Estimated by a model fitted to DFT

According to surrogate r2SCAN+rVV10, Os(0001) on MgF2(110) (rutile structure) (remark: this method failed a lab check: a work of adhesion's change between two substrates) has a work of separation of 0.71 J/m².
At the surrogate r2SCAN+rVV10 level, the interface between Pt(001) and Sr-terminated orthorhombic perovskite-structured SrHfO3(010) (remark: this method failed a lab check: a work of adhesion's change between two substrates) shows a work of separation of 1.5 J/m².
At the surrogate r2SCAN+rVV10 level, the interface between Y(0001) and TiO2(101) (anatase type) (remark: this method failed a lab check: a work of adhesion's change between two substrates) shows a work of separation of 2.85 J/m².
At the surrogate r2SCAN+rVV10 level, P63/mmc Ti2AlN(0001) on P4/mbm Ta3B2(110) shows a work of separation of 5.41 J/m².
According to surrogate r2SCAN+rVV10, a PdCu3(111) (Pm-3m)/Co(0001) (P6_3/mmc) junction has a work of separation of 3.47 J/m².
At the surrogate r2SCAN+rVV10 level, Pm-3m YZn(100) on I41/a BaMoO4(001) (remark: this method failed a lab check: work of separation) shows a work of separation of 1.69 J/m².
At the surrogate r2SCAN+rVV10 level, an Al5C3N(0001) (P6_3/mmc)/ZnO(11-20) (P6_3mc) junction shows a work of separation of 1.56 J/m².
According to surrogate r2SCAN+rVV10, a SnSe(100) (Pnma)/BaH2(001) (Pnma) junction has a work of separation of 0.55 J/m².